Surrogate-model predictions for real and hypothetical materials (not first-principles results):

compound, space group, theory, incompressibility [GPa]
Ta-Nb-Au compound TaNb₂Au, "P4₂/mmc, no. 131", ML-r2SCAN, 199
Hf₃Zr₆AlZn₅Ni₂, "Immm, no. 71", ML-r2SCAN, 120